# Approximate values from a learned model for known or invented materials (not calculations)

compound; symmetry; functional; estimated smallest direct band-gap energy E_g,dir [eV]
ordered CdSe0.75S0.25; R3m; ML-DFT-HSE06; 1.58
Cs5Al5HgBi4; C2/m; ML-DFT-HSE06; 1.20
Sn4O3; P42/m; ML-DFT-HSE06; 1.28
Ba2Sr2CuAsTe3; P63/mmc; ML-DFT-HSE06; 1.55